Properties predicted by machine learning for known or invented materials (not first-principles results).

[ML-r2SCAN meta-GGA] amorphous Al40B32Ta28 (remark: a learned potential made the glass; the modulus is about 15% above a fully relaxed glass's): Young modulus = 188 GPa
[ML-r2SCAN+rVV10] R-3c AlF3(01-12) on Pm-3m SrTiO3(100) (remark: this method failed a lab check): separation work = 0.89 J m⁻²
[ML-r2SCAN with HSE06 band edges] ZrIr2–3C-SiC(001) interface (remark: this method failed a lab check): n-type barrier height = 0.66 eV
[ML-HSE06 hybrid DFT] H2O24P6TeTi3 (space group R3, rhombohedral): predicted bandgap = 2.67 eV
[ML-r2SCAN+rVV10 with HSE06 band edges] tetragonal BaZrN2(001) covered by trigonal HfSe2(0001): valence band step from BaZrN2 to HfSe2 = -0.46 eV
[ML-r2SCAN+rVV10] H16N4O6PSr12 (space group P21, monoclinic): predicted bandgap = 1.30 eV
[an ML model of a dielectric-dependent hybrid with spin–orbit coupling] NaNbO3/La0.5Bi0.5Al0.25Sc0.75O3 heterojunction grown on CaHfO3(001) (remark: this method failed a lab check): conduction band step from NaNbO3 to La0.5Bi0.5Al0.25Sc0.75O3 = 1.11 eV
[ML-r2SCAN meta-GGA] Hf21Sc3Ru7Pt49 (space group Pmmm): G = 104 GPa
[ML-r2SCAN meta-GGA] Cl5CuY (space group C2/c, monoclinic): predicted bandgap = 1.01 eV
[ML-r2SCAN+rVV10 with HSE06 band edges] monolayer ZrSe2 on In(101) (remark: this method failed a lab check): n-type barrier height = 0.21 eV
[ML-r2SCAN+rVV10 with HSE06 band edges] monolayer α-In2Se3 (tetrahedral In down) in contact with Cu(100) (remark: this method failed a lab check): n-type barrier height = 0.21 eV
[ML-r2SCAN meta-GGA] Ru3V (space group P21/m, monoclinic): G = 141 GPa